Machine-learning estimates, not calculations

crystal  symmetry  case  theory  result
cubic diamond (carbon)  -  S_C-Oᵢ  ML-HSE06  binding energy (positive if they attract) (between neutral defects) 4.39 eV
4H-silicon carbide  -  Cu_Si-Na_Si  ML-HSE06  binding energy (positive if they attract) (Cu_Si(-2) + Na_Si(-2) → Cu_Si–Na_Si(-4)) -1.06 eV
monoclinic HfO2  P21/c  Cu on Hf's site next to N on O's site  surrogate HSE06  binding energy (positive if they attract) (between neutral defects) 3.43 eV
low quartz (silica)  -  V_Si-Naᵢ  ML-estimated HSE06  binding energy (positive if they attract) (between neutral defects) 5.52 eV
m-zirconia  -  N_O-Oᵢ  surrogate HSE06  binding energy (positive if they attract) (N_O(-1) + O_i(0) → N_O–O_i(-1)) 0.54 eV
IGZO  P2/m  V_Zn-Naᵢ, ordered alloy phase  estimated HSE06  binding energy (positive if they attract) (between neutral defects) 3.33 eV
bixbyite indium oxide  -  Ta_In-Naᵢ  ML-predicted HSE06  binding energy (positive if they attract) (between neutral defects) -0.65 eV
silicon  -  Cuᵢ-Hᵢ  surrogate HSE06  binding energy (positive if they attract) (Cu_i(+1) + H_i(+1) → Cu_i–H_i(+2)) -0.21 eV
aluminum nitride  -  Nb_Al-P_Al  ML-HSE06  binding energy (positive if they attract) (Nb_Al(0) + P_Al(-2) → Nb_Al–P_Al(-2)) 1.48 eV
zinc oxide  -  Sn_Zn-Cᵢ  surrogate HSE06  binding energy (positive if they attract) (Sn_Zn(+2) + C_i(+1) → Sn_Zn–C_i(+3)) -1.06 eV
cubic yttrium oxide  Ia3̄  Lu_Y-Na_Y  ML-estimated HSE06  binding energy (positive if they attract) (Lu_Y(0) + Na_Y(-1) → Lu_Y–Na_Y(-1)) 0.17 eV
C-type scandium oxide  -  Ge_Sc-In_Sc  ML-estimated HSE06  binding energy (positive if they attract) (between neutral defects) 0.08 eV
germanium  -  Zn_Ge-Liᵢ  estimated HSE06  binding energy (positive if they attract) (Zn_Ge(-2) + Li_i(+1) → Zn_Ge–Li_i(-1)) 0.71 eV
theta-alumina  -  Li_Al-Beᵢ  ML-predicted HSE06  binding energy (positive if they attract) (between neutral defects) 10.52 eV
α-quartz GeO2  P3121  Si on O's site next to interstitial Co  surrogate HSE06  binding energy (positive if they attract) (between neutral defects) 3.43 eV
zinc selenide  -  Sb_Zn-Se_Zn  estimated HSE06  binding energy (positive if they attract) (Sb_Zn(0) + Se_Zn(0) → Sb_Zn–Se_Zn(0)) 0.47 eV